Estimates, from a fitted model

Datasheet — Sr4EuB3O10
ML-estimated ε_0 ........ 10.2
Answer: the room-temperature ML-estimated static dielectric constant of Ag3Nd(VO4)2 is 9.
We study NdMnBr3, whose ML-estimated ε_0 is 7.1.
In the case of Hg3BClO4 (P213), the room-temperature ML-estimated static dielectric constant is 8.6.
Thanks — so Ba2Ho0.6Tm0.4NbCe0.018O6.036 has an ML-estimated dielectric constant of 35, right?
cubic Ba2InTa0.5Nb0.5Mo0.02O6.06 [Fm-3m] has an ML-estimated ε_0 of 33.8 at room temperature.
Note that the room-temperature ML-estimated dielectric constant of Sr2Ta6Te2O21 is 56.